SrZn5O6 (strontium zinc oxide) in C2/m, #12, (131) face | ML-r2SCAN | surface energy 0.62 J/m²
amorphous germanium-arsenic-selenium-sulfur (16 at.% Ge, 19 at.% As, 29 at.% Se and 36 at.% S) | ML-r²SCAN with HSE06's shift (remark: a learned potential made the glass; this method failed a lab check) | predicted Tauc gap 2.02 eV
W-Ni-Pt compound W2NiPt3 in Pmm2, #25 | ML-r2SCAN | shear modulus 138 GPa
RbAlSiO4 in R3 | ML-HSE06 | electronic permittivity 2.30
Ti5AlCuSi2Sn6 in Pmmm | ML-r2SCAN | shear modulus 71 GPa
Cu3Ge (copper germanide) in Pmmn, #59, Cu vacancy (V_Cu) diffusion, path: the easiest | ML-r²SCAN on a learned potential's paths | migration barrier 0.54 eV
Pd-Ag compound PdAg2 in C2/m, #12, (010) face | ML-r²SCAN+rVV10 | surface energy 1.54 J/m²
monoclinic Gd2MoO6 | ML-r2SCAN | hole mass 2.55 m_e
BiInO3(100) (Pna2_1)/ZnO(11-20) (P6_3mc) | ML-r²SCAN+rVV10 with HSE06 band edges | valence offset (film less substrate) 0.17 eV
largely disordered AgAl on amorphous ZrO2 | ML-r2SCAN (remark: a learned potential made the glass; this method failed a lab check) | effective work function 3.62 eV
amorphous silicon-tellurium-selenium (19 at.% Si, 20 at.% Te and 61 at.% Se) | ML-r²SCAN with HSE06's shift (remark: a learned potential made the glass; this method failed a lab check) | predicted Tauc gap 1.26 eV
Cr2NiRh2 in P4/mbm | ML-HSE06 | predicted band gap 0.00 eV
TaB/GaAs(110) interface | ML-r²SCAN with HSE06 band edges (remark: this method failed a lab check) | electron barrier 0.50 eV
CsHf3AlB2Ir2 in P1, #1 | ML-r²SCAN+rVV10 | bulk modulus 66 GPa
In2Ti2O5 in Pbca | ML-r2SCAN | predicted band gap 1.24 eV
Hf6As4P2S2O in P-1, #2 | ML-r2SCAN | bulk modulus 94 GPa